Crystal & Symmetry & Method & Remark & Estimated E_g [eV] \\
\hline
tetragonal V₂NiO₄ & I4₁/amd, No. 141 & ML-GW (G₀W₀@r2SCAN) & - & 1.0 \\
hexagonal InCuTi₄N₂ & P6̄m2, No. 187 & ML-HSE06 & - & 0.0 \\
monoclinic HfLu₂CaSe₆ & C2, No. 5 & ML-HSE06 & - & 2.1 \\
Zr(SeO3)2 & R-3 & an ML model of an optimally tuned hybrid with spin-orbit coupling & - & 6.2 \\
FrBrCl3 & P1 & ML-HSE06 & - & 3.5 \\
monoclinic AlAsSe & Cm, No. 8 & ML-HSE06 & - & 1.6 \\
orthorhombic BaNpP₂O₈ & Cccm, No. 66 & ML-HSE06 & - & 3.7 \\
orthorhombic ordered Tb₂CI₀.₂₅Br₁.₇₅ & P222₁, No. 17 & ML-HSE06 & 4f levels left out & 0.8 \\
La2Y2Ni3Ge12 & Pmm2 & ML-HSE06 & - & 0.0 \\
monoclinic CoCa₂SrF₈ & P2/m, No. 10 & ML-HSE06 & - & 5.6 \\
rhombohedral ZnRb₄P₂ & R3̄m, No. 166 & ML-HSE06 & - & 1.5 \\
Ta2Te3·4H2O & Cm & ML-HSE06 & - & 1.3 \\
monoclinic Pd₂OsLa₈O & C2/m, No. 12 & ML-HSE06+D3 & - & 0.0 \\
rhombohedral SrBa₂C₆O₆N₆ & R3̄, No. 148 & ML-HSE06 & - & 6.0 \\
orthorhombic KCdTlTe₃ & C222₁, No. 20 & ML-HSE06 & - & 1.1 \\
monoclinic Zr₂Y₂Ba₃Si₁₆N₂₈ & Cm, No. 8 & ML-DD-r2SCANH with spin-orbit coupling & - & 4.5 \\
CdTi2O5 & C2 & ML-G0W0 with spin-orbit coupling & - & 4.2 \\
Zn2OS & Cmc21 & ML-HSE06 & - & 2.4 \\
monoclinic VCaSi₂O₇ & C2/m, No. 12 & ML-GW (G₀W₀@r2SCAN) & - & 2.8 \\
monoclinic MgAs₂S₄ & C2/m, No. 12 & ML-HSE06 & - & 1.8 \\
monoclinic SrB₂O₄ (strontium metaborate) & P2₁/m, No. 11 & an ML model of an optimally tuned hybrid with spin-orbit coupling & - & 9.1 \\
triclinic Zr₈YBi₁₅O₄₀ & P1, No. 1 & ML-evGW0 & - & 3.6 \\
Zn4Si4Ag8Te12SO3 & I-4m2 & ML-DD-RSH-CAM with spin-orbit coupling & - & 1.2 \\
rhombohedral Sc₁₅Mg₈PO₃₂ & R3̄m, No. 166 & ML-PBE0 & - & 4.0 \\